Surrogate-model predictions for real and hypothetical materials:

ML-r2SCAN run on a-Ge25Ga9Se34Te32 (remark: a learned potential made the glass) finished: static dielectric constant = 17
ML-r2SCAN run on amorphous 30.7La2O3–39.2SiO2–30.1HfO2 (mol%) (remark: a learned potential made the glass) finished: static dielectric constant = 17
ML-r2SCAN run on a-Al0.58B0.27Hf0.15O0.906N0.446 (remark: a learned potential made the glass) finished: static dielectric constant = 10
ML-r2SCAN run on a-TiBOxNy (Ti:B = 55:45, O:N = 37:63) (remark: a learned potential made the glass) finished: static dielectric constant = 20
ML-r2SCAN run on amorphous Si80Ta10Al10 oxide (remark: a learned potential made the glass) finished: static dielectric constant = 4.6
ML-r2SCAN run on amorphous Te73Ca27 oxide (remark: a learned potential made the glass) finished: static dielectric constant = 17
ML-r2SCAN run on amorphous In19As17Sn18Se46 (remark: a learned potential made the glass) finished: static dielectric constant = 26
ML-r2SCAN run on a-S26Se74 (remark: a learned potential made the glass) finished: static dielectric constant = 6.9